Machine-learning estimates, not calculations

Calculations on a magnesium–nitrogen defect pair (Mg_Al–N_Al) in aluminum nitride AlN with ML-HSE06 (remark: shallow levels aren't counted) yield a transition level (3−/4−) above Ev of 5.14 eV.

With estimated HSE06, we obtain for a phosphorus–rhenium defect pair (P_Si–Re_C) in 3C-SiC (space group F-43m) (remark: shallow levels aren't counted) a double donor level (2+/1+) above Ev of 1.48 eV.

Calculations on a palladium–nickel defect pair (Pd_Si–Ni_i) in Si with ML-estimated HSE06 (remark: shallow levels aren't counted) yield an acceptor level (0/1−) above Ev of 0.83 eV.

Calculations on a sodium–potassium defect pair (Na_Ga–K_i) in gallium nitride GaN with ML-estimated HSE06 (remark: shallow levels aren't counted) yield an acceptor level (0/1−) above Ev of 0.69 eV.

Calculations on a cadmium–silicon defect pair (Cd_Ga–Si_Zn) in indium gallium zinc oxide InGaZnO4 (space group P2/m) (ordered alloy structure) with ML-estimated HSE06 (remark: shallow levels aren't counted) yield a double donor level (2+/1+) above Ev of 0.08 eV.

With estimated HSE06, we obtain for a silicon–strontium defect pair (Si_B–Sr_B) in c-BN (remark: shallow levels aren't counted) a double donor level (2+/1+) above Ev of 0.44 eV.

Calculations on a chlorine–nitrogen defect pair (Cl_O–N_O) in alpha-quartz GeO2 (space group P3_121) with ML-predicted HSE06 (remark: shallow levels aren't counted) yield a triple donor level (3+/2+) above Ev of 0.42 eV.

Calculations on a beryllium–fluorine defect pair (Be_Hf–F_O) in hafnon (HfSiO4) with ML-estimated HSE06 (remark: shallow levels aren't counted) yield a transition level (1−/3−) above Ev of 6.46 eV.

Calculations on selenium on the oxygen site paired with vanadium in an interstitial position in alpha-quartz SiO2 (space group P3_221) with ML-estimated HSE06 (remark: shallow levels aren't counted) yield a double donor level (2+/1+) above Ev of 3.14 eV.

With surrogate HSE06, we obtain for a gallium–manganese defect pair (Ga_O–Mn_Zr) in monoclinic ZrO2 (space group P2_1/c) (remark: shallow levels aren't counted) a transition level (5+/4+) above Ev of 0.51 eV.

Calculations on Na on Be's site next to interstitial H in wurtzite BeO (space group P63mc) with ML-predicted HSE06 (remark: shallow levels aren't counted) yield a transition level (0/2−) above Ev of 6.45 eV.

Calculations on an arsenic–chromium defect pair (As_C–Cr_i) in diamond (C) with ML-estimated HSE06 (remark: shallow levels aren't counted) yield a double donor level (2+/1+) above Ev of 2.19 eV.

Calculations on a nitrogen–antimony defect pair (N_P–Sb_Ga) in gallium phosphide GaP with estimated HSE06 (remark: shallow levels aren't counted) yield a transition level (2+/0) above Ev of 0.93 eV.

Calculations on a magnesium–tin defect pair (Mg_Ti–Sn_Ti) in anatase (TiO2) with ML-HSE06 (remark: shallow levels aren't counted) yield a transition level (0/2−) above Ev of 1.18 eV.

With ML-predicted HSE06, we obtain for a selenium–yttrium defect pair (Se_O–Y_Al) in sapphire (Al2O3) (remark: shallow levels aren't counted) a triple donor level (3+/2+) above Ev of 0.59 eV.

Calculations on a gold–sulfur defect pair (Au_Ge–S_Ge) in Ge with ML-predicted HSE06 (remark: shallow levels aren't counted) yield an acceptor level (0/1−) above Ev of 0.54 eV.

Calculations on a molybdenum–tin defect pair (Mo_Ga–Sn_Ga) in gallium arsenide GaAs with ML-HSE06 (remark: shallow levels aren't counted) yield a double donor level (2+/1+) above Ev of 0.52 eV.

With surrogate HSE06, we obtain for a silicon–yttrium defect pair (Si_Al–Y_La) in rhombohedral LaAlO3 (remark: shallow levels aren't counted) a double donor level (2+/1+) above Ev of 0 eV.

Calculations on a hafnium–vacancy defect pair (Hf_In–V_In) in bixbyite In2O3 (space group Ia-3) with surrogate HSE06 (remark: shallow levels aren't counted) yield a transition level (1+/2−) above Ev of 1.74 eV.

Calculations on a potassium–chromium defect pair (K_Hf–Cr_i) in ferroelectric orthorhombic HfO2 with ML-HSE06 (remark: shallow levels aren't counted) yield a transition level (4−/5−) above Ev of 5.85 eV.

With ML-estimated HSE06, we obtain for a cobalt–lithium defect pair (Co_i–Li_i) in α-SnO (remark: shallow levels aren't counted) a triple donor level (3+/2+) above Ev of 0.11 eV.

With ML-estimated HSE06, we obtain for a tantalum–chlorine defect pair (Ta_Zn–Cl_i) in zinc oxide ZnO (remark: shallow levels aren't counted) a triple donor level (3+/2+) above Ev of 1.53 eV.

With ML-predicted HSE06, we obtain for La on Hf's site next to a vacancy of Zr in HfZrO4 (space group Pc) (an ordered alloy) (remark: shallow levels aren't counted) an acceptor level (0/1−) above Ev of 1.07 eV.

Calculations on a silicon–vacancy defect pair (Si_W–V_W) in 2H-WSe2 with ML-predicted HSE06 (remark: shallow levels aren't counted) yield an acceptor level (0/1−) above Ev of 0.35 eV.